# A fitted model's guesses for real and hypothetical materials (not simulated directly)

ML-r2SCAN+rVV10 gives C<sub>27</sub>H<sub>18</sub>I<sub>2</sub> in C2, No. 5 a hole effective mass m<sub>p</sub>* of 7.4 m0.

ML-r2SCAN+rVV10 predicts that KTlPuCl6 in Pm has a hole effective mass m<sub>p</sub>* of 3.5 m0.

ML-r2SCAN+U predicts that AgCrF6 in R-3 has a hole effective mass m<sub>p</sub>* of 3.5 m0.

ML-r2SCAN gives TRHSe in C2/c, No. 15 a hole effective mass m<sub>p</sub>* of 17.3 m0.

ML-r2SCAN gives Ba2Na2Li6PaNiO10 in Fm-3m a hole effective mass m<sub>p</sub>* of 4.9 m0.

ML-r2SCAN+rVV10 predicts that CaAg<sub>2</sub>SnBr<sub>6</sub> in Pnnm, No. 58 has a hole effective mass m<sub>p</sub>* of 1.44 m0.

ML-r2SCAN+rVV10, without spin-orbit coupling, averaged at 300 K, over all directions gives SrPr<sub>2</sub>In<sub>2</sub>O<sub>7</sub> in P2<sub>1</sub>, No. 4 a ⟨m<sub>h</sub>*⟩ of 1.52 m0.

ML-r2SCAN gives AgH<sub>2</sub>P<sub>3</sub>O<sub>9</sub> in P-1, No. 2 a hole effective mass m<sub>p</sub>* of 13.6 m0.

ML-r2SCAN predicts that Ba<sub>2</sub>(OH)<sub>2</sub>FCl in P3m1, No. 156 has a hole effective mass m<sub>p</sub>* of 6.8 m0.

ML-r2SCAN+rVV10 predicts that NpBr<sub>2</sub>F<sub>3</sub> in P3m1, No. 156 has a hole effective mass m<sub>p</sub>* of 5.2 m0.

ML-r2SCAN+rVV10 predicts that Li<sub>2</sub>GaAl<sub>3</sub>O<sub>4</sub>N<sub>2</sub> in P-1, No. 2 has a hole effective mass m<sub>p</sub>* of 2.93 m0.

ML-r2SCAN predicts that Fe<sub>2</sub>Th<sub>2</sub>Te<sub>7</sub> in P6<sub>3</sub>cm, No. 185 has a hole effective mass m<sub>p</sub>* of 1.37 m0.

ML-r2SCAN+U gives lead manganite in P6<sub>3</sub>/mmc, No. 194 a hole effective mass m<sub>p</sub>* of 1.64 m0.

ML-r2SCAN predicts that K2Hf(BO3)2 in P-3m1 has a hole effective mass m<sub>p</sub>* of 1.80 m0.

ML-r2SCAN+U+rVV10 predicts that Cs<sub>9</sub>Li<sub>4</sub>GaCo<sub>3</sub>SbCl<sub>27</sub> in P-1, No. 2 has a hole effective mass m<sub>p</sub>* of 10.4 m0.

ML-r2SCAN+rVV10 predicts that K5AgP2 in R-3m has a hole effective mass m<sub>p</sub>* of 3.5 m0.

ML-r2SCAN gives SrIn<sub>2</sub>P<sub>2</sub> in P6<sub>3</sub>/mmc, No. 194 a hole effective mass m<sub>p</sub>* of 0.180 m0.

ML-r2SCAN+rVV10 predicts that C9H16B9BrO in P-1 has a hole effective mass m<sub>p</sub>* of 14.2 m0.

ML-r2SCAN+rVV10 gives Rb<sub>2</sub>Mg<sub>3</sub>SiAs<sub>4</sub> in C2/c, No. 15 a hole effective mass m<sub>p</sub>* of 0.95 m0.

ML-r2SCAN predicts that Tb4TaTi5AgO19 in P1 has a hole effective mass m<sub>p</sub>* of 8.8 m0.

ML-r2SCAN+U+rVV10 predicts that Zn<sub>3</sub>Si<sub>2</sub>O<sub>5</sub>(OH)<sub>4</sub> in P1, No. 1 has a hole effective mass m<sub>p</sub>* of 6.0 m0.

ML-r2SCAN predicts that strontium oxyorthosilicate in P-43m, No. 215 has a hole effective mass m<sub>p</sub>* of 1.92 m0.

ML-r2SCAN+rVV10 gives C<sub>24</sub>H<sub>26</sub>N<sub>6</sub>O<sub>4</sub> in P-1, No. 2 a hole effective mass m<sub>p</sub>* of 8.2 m0.

ML-HSE06 with spin-orbit coupling where it matters, averaged at 300 K, over all directions gives Ga<sub>4</sub>SbAsP<sub>2</sub> in Pmn2<sub>1</sub>, No. 31 an average effective mass of holes with the HSE06 hybrid functional of 0.34 m0.

ML-r2SCAN+rVV10 predicts that TlCs<sub>2</sub>PaBr<sub>8</sub> in P2/m, No. 10 has a hole effective mass m<sub>p</sub>* of 1.99 m0.

ML-r2SCAN+rVV10 gives MgHgTeSe in Cmm2, No. 35 a hole effective mass m<sub>p</sub>* of 0.63 m0.

ML-r2SCAN+U gives Tl<sub>4</sub>B<sub>4</sub>O<sub>11</sub> in Pnnm, No. 58 a hole effective mass m<sub>p</sub>* of 3.5 m0.

ML-r2SCAN gives Na<sub>3</sub>LuF<sub>6</sub> in Pmm2, No. 25 a hole effective mass m<sub>p</sub>* of 11.4 m0.

ML-r2SCAN+U predicts that MgMn17Cr10O48 in P-4m2 has a hole effective mass m<sub>p</sub>* of 5.2 m0.

ML-r2SCAN predicts that Ti<sub>2</sub>Rh<sub>2</sub>GaSb in I-42d, No. 122 has a hole effective mass m<sub>p</sub>* of 1.30 m0.

ML-r2SCAN+rVV10 predicts that La<sub>3</sub>YTe<sub>6</sub> in Pnnm, No. 58 has a hole effective mass m<sub>p</sub>* of 0.48 m0.

ML-r2SCAN predicts that CdBeSe<sub>2</sub> in I-42d, No. 122 has a hole effective mass m<sub>p</sub>* of 0.73 m0.